Neural-network predictions (not first-principles results):

## strontium zirconium titanium oxide SrZrTiO₅ (#164)
ML-HSE results
high-frequency dielectric constant: 3.87